# Surrogate-model predictions for known or invented materials

Within ML-HSE06 with spin–orbit coupling, an AlSb0.125As0.875/Hg0.25Cd0.75S0.375Se0.625 heterostructure, coherently strained to (001)-oriented In0.375Al0.625As (remark: this method failed a lab check) is found to have a valence band step from Hg0.25Cd0.75S0.375Se0.625 to AlAs0.875Sb0.125 of 0.52 eV.